These calculated values have been blurred a little, so none is exact.

The CBO (film − the substrate) obtained with approximate r²SCAN+rVV10 with HSE06 band edges for the SnTe (110)/cubic ZrO2 (110) interface is -0.95 eV.
In the case of the (F(i) + N(O)) complex in baddeleyite-type HfO2 (remark: N_O–F_i(+4) can rearrange into a lower defect; the host may rearrange around N_O–F_i(+4); N_O–F_i can rearrange into a lower defect; the host may rearrange around N_O(+6); N_O(+6) may not be converged; F_i(+1) can rearrange into a lower defect; F_i can rearrange into a lower defect), the pairing energy for Fermi level at the host's own trapped hole's level (isolated defects minus complex) from approximate HSE06 is about 1.09 eV.
Note that the approximate r²SCAN with HSE06 band edges n-type Schottky barrier height for VH2 on top of diamond (111) (remark: this method failed its lab check) is 4.90 eV.
Our approximate r2SCAN estimate of the energy change on moving the impurity from the main interface site to the Ge site in the second atomic layer of Si0.75Ge0.25 for Be_Ge or Be_Si at the Si0.75Ge0.25/Si(110) interface (1.19×10¹⁴/cm²) (remark: the alloy is an ordered stand-in) is about 0.04 eV.
For the (Ga(Si) + Al(Si)) complex in low quartz (SiO2), the approximate PBE0 (−1/0) thermodynamic transition level above the valence band edge is about 1.6 eV.
In the approximate HSE06 + spin-orbit coupling description of Sb for Ge in plane 3 (site 1, with 4 Ge as neighbours) at a contact of amorphous Ti0.50Ge0.50 on Ge, sample 1, the electron barrier height shift is -0.5 eV.
Note that the approximate HSE06 pairing energy for neutral defects (isolated defects minus complex) for Mg on Ga's site next to N on As's site in zinc-blende GaAs (F-43m) is about 1.0 eV.
